Neither calculated nor measured, every value below is a machine-learned model's estimate of what the named method would find. Some random noise has been added.

With surrogate r2SCAN, the interfacial work of separation for Re(0001) on CrB-type VB(111) with an amount of Ti equivalent to 1/4 ML where the two meet (remark: not checked against measurements) is about 4.0 J/m².
The relaxed separation energy per unit area that surrogate r2SCAN assigns to the Au(001)/ReB2(10-10) (rhenium diboride structure) interface after the addition of 1.2e15 C atoms per square centimetre (remark: not checked against measurements) is 0.95 J/m2.
If surrogate r2SCAN is used for the Au(001)/MgO(001) (rock salt structure) stack with 6.3e14 atoms/cm² of Mn between the layers (remark: not checked against measurements), the resulting relaxed film-substrate work of separation is 1.3 J/m2.
For Pt at an interstitial site at the interface of Zr on Ge(001) (remark: an idealized interface), the bulk-to-interface transfer energy (dopant energy at the best interface site minus that in the semiconductor) at the surrogate r2SCAN level of theory is about -2.9 eV.
